Predictions of a model fitted to DFT for known or invented materials:

BiPO4 (I41/a)
functional: ML-r2SCANh
predicted smallest direct band-gap energy Eg,dir: 5.06 eV

tetragonal K2ThCl6 (P42/mnm, #136)
functional: ML-HSE06
predicted smallest direct band-gap energy Eg,dir: 6.50 eV

KPd2S3 (R-3m)
functional: ML-r2SCAN+rVV10
predicted smallest direct band-gap energy Eg,dir: 1.10 eV

orthorhombic CsAgPdBr4 (Pbca, #61)
functional: ML-r2SCAN+rVV10
predicted smallest direct band-gap energy Eg,dir: 1.27 eV

Ru2Bi8S15 (C2/c)
functional: ML-r2SCAN
predicted smallest direct band-gap energy Eg,dir: 0.47 eV

monoclinic SWO4 (P21, #4)
functional: ML-r2SCAN+rVV10
predicted smallest direct band-gap energy Eg,dir: 1.30 eV

CaLuCuS3 (Cmcm)
functional: ML-HSE06
predicted smallest direct band-gap energy Eg,dir: 2.51 eV

MgAsP4Ru (P-1)
functional: ML-r2SCAN
predicted smallest direct band-gap energy Eg,dir: 0.84 eV

cubic NaSeOF3 (Pm-3m, #221)
functional: ML-r2SCAN
predicted smallest direct band-gap energy Eg,dir: 5.03 eV

monoclinic Cs5KH6 (C2/m, #12)
functional: ML-HSE06
predicted smallest direct band-gap energy Eg,dir: 3.31 eV

cubic C7H6N4SnS2 (P23, #195)
functional: ML-HSE06
predicted smallest direct band-gap energy Eg,dir: 4.25 eV

trigonal Ga2V2H2IBr (P3m1, #156)
functional: ML-HSEsol
predicted smallest direct band-gap energy Eg,dir: 1.23 eV

triclinic C18H16IS8 (P-1, #2)
functional: ML-HSE06+D3
predicted smallest direct band-gap energy Eg,dir: 1.11 eV

monoclinic Li3Ba2PuS6 (C2/m, #12)
functional: ML-r2SCAN
predicted smallest direct band-gap energy Eg,dir: 0.83 eV

PdCuO3 (P-1)
functional: ML-r2SCAN
predicted smallest direct band-gap energy Eg,dir: 0.52 eV

RbInO3 (Ibca)
functional: ML-HSE06
predicted smallest direct band-gap energy Eg,dir: 3.60 eV